ML-r2SCAN+rVV10 predicts that PrYbS3 (praseodymium ytterbium sulfide) in Cmcm has a daylight through a 10 nm film of 77.7 %.